Source of all values: a machine-learned model estimating the named method's output, not calculations or measurements. Some random noise has been added.

For reference, the ML-estimated DFT (r2SCAN) interface segregation energy (lowest-energy interface site minus semiconductor bulk site) for the amorphous tin dioxide/silicon(100) heterointerface hosting Ti at an interstitial site (remark: an idealized interface; a learned potential made the glass) is about -2.8 eV.
The predicted interface segregation energy for the Hf<sub>5</sub>Ge<sub>3</sub>/SiGe(110) interface with substitutional B (remark: an idealized interface), using ML-estimated DFT (r2SCAN), is -1.01 eV.
For N at an interstitial site at the buried interface of titanium digermanide (C54)-covered silicon(111) (remark: an idealized interface), the dopant segregation energy expected from ML-estimated DFT (r2SCAN) is -1.6 eV.
The ML-estimated DFT (r2SCAN) prediction for the segregation energy per dopant atom of one Al atom in place of a host Si atom placed at the chromium-on-silicon(100) interface (remark: an idealized interface) is about -1.5 eV.
Note that the ML-estimated DFT (r2SCAN) segregation energy (minimum dopant energy over interface sites minus its energy within the semiconductor) for the vanadium interstitial at the interface that silicon(110) forms with HfW<sub>2</sub> (remark: an idealized interface) is -2.8 eV.
